{"compound": "β-Al1.5In0.25Ga0.25O3/β-(AlxGa1−x)2O3 (x = 0.375) heterojunction, (001) orientation, at the in-plane lattice constant of β-Al0.75In0.5Ga0.75O3", "method": "an ML model of a dielectric-dependent hybrid with spin–orbit coupling", "remark": "this method failed a lab check", "valence band discontinuity ΔEv (positive if higher in β-Al1.5In0.25Ga0.25O3) [eV]": -0.26}